Estimated by a model fitted to DFT

crystal	symmetry	case	method	remark	result
4H-SiC	-	complex of F at a C site and a Cr interstitial	estimated HSE06	shallow levels aren't counted	ε(0/-1) − E_V 2.83 eV
o-HfO2	Pca21	C-on-Hf substitution and F occupying one O site on neighbouring sites	ML-HSE06	-	binding energy (positive if they attract) (C_Hf(+1) + F_O(+1) → C_Hf–F_O(+2)) 0.69 eV
monoclinic ZrO2	-	Zn_Zr-F_i complex	surrogate HSE06	-	binding energy of the complex formed via Zn_Zr(+1) + F_i(0) → Zn_Zr–F_i(+1) 1.17 eV
monoclinic Ga2O3	-	complex of a single C interstitial and Be at a site normally held by Ga at nearest-neighbour separation	estimated HSE06	-	Fermi-level-dependent binding energy at the host's own trapped hole's level 1.22 eV